A fitted model's guesses (not simulated directly):

According to ML-DFT-r2SCAN, amorphous silicon tantalum scandium oxynitride (Si0.73Ta0.18Sc0.09O1.487N0.372) (remark: a learned potential made the glass) has a predicted bandgap with tail states of 2.9 eV.
At the ML-r2SCAN+D3 level, amorphous As65S35 (remark: a learned potential made the glass) shows a predicted electronic band gap ignoring tail states of 1.6 eV.
According to ML-DFT-r2SCAN, amorphous Ta49Si48Mg3 oxide (remark: a learned potential made the glass) has a predicted bandgap with tail states of 3.9 eV.
According to ML-r2SCAN+D3, a-As₁₁Ge₁₄Se₅₆Si₁₉ (remark: a learned potential made the glass) has a predicted electronic band gap ignoring tail states of 1.9 eV.